Surrogate-model predictions

formula  method  remark  result
hexagonal ruthenium(0001) on a cubic ZrRu(100) substrate  surrogate r2SCAN+rVV10  -  work per unit area to separate the interface into two free surfaces 4.7 J m⁻²
hexagonal tungsten carbide (11-20) on a cubic LaPd3(111) substrate  surrogate r2SCAN+rVV10  -  work per unit area to separate the interface into two free surfaces 3.6 J m⁻²
cubic copper(I) iodide (110) on a γ-Sr2GeSe4(100) substrate  surrogate r2SCAN+rVV10  -  work per unit area to separate the interface into two free surfaces 0.5 J m⁻²
iridium(111) on hafnium silicate (100) (zircon type)  surrogate r2SCAN+rVV10  this method failed a lab check: a work of adhesion's change between two substrates  reversible work per unit area to separate the interface into two free surfaces 1.4 J m⁻²